These calculated values have been blurred a little, so none is exact.

This section concerns the vacancy–Be complex (V<sub>As</sub>–Be<sub>B</sub>) in cubic BAs (remark: Be_B–v_As can rearrange into a lower defect; v_As(+1) can rearrange into a lower defect), whose complex binding energy (energy cost of separating the pair) for Be<sub>B</sub> (q = -1) + V<sub>As</sub> (q = +1) → (Be<sub>B</sub>–V<sub>As</sub>) (q = 0) in approximate HSE06 is 1.05 eV.
For a system consisting of Lu on Hf's site next to S on O's site in monoclinic HfO2 (P21/c) (remark: a level of Lu_Hf–S_O may be missing), the approximate HSE06 complex binding energy (energy cost of separating the pair) for Fermi energy at mid-gap is about 0.33 eV.
Modelling the vacancy–F complex (V<sub>In</sub>–F<sub>O</sub>) in cubic In<sub>2</sub>O<sub>3</sub> (remark: the host may rearrange around F_O–v_In(+1)) with approximate HSE06, one finds that the complex binding energy (energy cost of separating the pair) for Fermi energy at mid-gap is about 0.82 eV.
With exchange and correlation described by approximate r2SCAN, the complex binding energy (energy cost of separating the pair) for N<sub>O</sub> (q = 0) + Cu<sub>i</sub> (q = +1) → (N<sub>O</sub>–Cu<sub>i</sub>) (q = +1) for the Cu–N complex (Cu<sub>i</sub>–N<sub>O</sub>) in alpha-quartz SiO<sub>2</sub> is about 1.54 eV.
For the N–Al complex (N<sub>O</sub>–Al<sub>Hf</sub>) in monoclinic HfO<sub>2</sub> (P2<sub>1</sub>/c, no. 14) (remark: Al_Hf–N_O(+4) has rearranged away from the named sites), approximate HSE06 gives the complex binding energy (energy cost of separating the pair) for Al<sub>Hf</sub> (q = 0) + N<sub>O</sub> (q = +4) → (Al<sub>Hf</sub>–N<sub>O</sub>) (q = +4) as about 3.12 eV.
Modelling the H–Ti complex (H<sub>i</sub>–Ti<sub>In</sub>) in c-In<sub>2</sub>O<sub>3</sub> with approximate HSE06, one finds that the complex binding energy (energy cost of separating the pair) for Fermi level at the host's own trapped hole's level is -0.72 eV.
For the In–Cd complex (In<sub>Ga</sub>–Cd<sub>Ga</sub>) in GaN, the complex binding energy (energy cost of separating the pair) for Cd<sub>Ga</sub> (q = 0) + In<sub>Ga</sub> (q = 0) → (Cd<sub>Ga</sub>–In<sub>Ga</sub>) (q = 0) at the approximate r2SCAN level of theory is -0.16 eV.
For reference, the approximate r2SCAN complex binding energy (energy cost of separating the pair) for Sr<sub>Hf</sub> (q = 0) + Ti<sub>Hf</sub> (q = 0) → (Sr<sub>Hf</sub>–Ti<sub>Hf</sub>) (q = 0) for the Ti–Sr complex (Ti<sub>Hf</sub>–Sr<sub>Hf</sub>) in monoclinic HfO<sub>2</sub> (remark: the host may rearrange around Sr_Hf–Ti_Hf(0); the host may rearrange around Sr_Hf(0)) is about 0.67 eV.
When B on C's site next to B on C's site in 3C-SiC (F-43m) is treated with approximate HSE06, the complex binding energy (energy cost of separating the pair) for B<sub>C</sub> (q = 0) + B<sub>C</sub> (q = +1) → (B<sub>C</sub>–B<sub>C</sub>) (q = +1) is about 1.01 eV.
Estimated complex binding energy (energy cost of separating the pair) for O<sub>N</sub> (q = +1) + V<sub>Ga</sub> (q = -2) → (O<sub>N</sub>–V<sub>Ga</sub>) (q = -1) for O on N's site next to a vacancy of Ga in wurtzite GaN (P63mc) (approximate HSE06): about 2.34 eV.
Using approximate PBE0, we find that the complex binding energy (energy cost of separating the pair) for Al<sub>Ga</sub> (q = 0) + F<sub>i</sub> (q = 0) → (Al<sub>Ga</sub>–F<sub>i</sub>) (q = 0) for the F–Al complex (F<sub>i</sub>–Al<sub>Ga</sub>) in InGaZnO<sub>4</sub> (P2/m, no. 10, an ordered alloy) (remark: Al_Ga–F_i can rearrange into a lower defect; F_i can rearrange into a lower defect) is 0.16 eV.
If approximate HSE06 is used for In on Ga's site next to Si on Ga's site in zinc-blende GaAs (F-43m), the resulting complex binding energy (energy cost of separating the pair) for Fermi energy at mid-gap is 0.0 eV.
